Estimates from a network trained on simulations for possibly hypothetical materials (not simulated directly)

Task: estimate the ML-r2SCAN result for Ca3WO6 (P21/c).
Answer: vibrational Helmholtz free energy at 600 K -57 meV atom⁻¹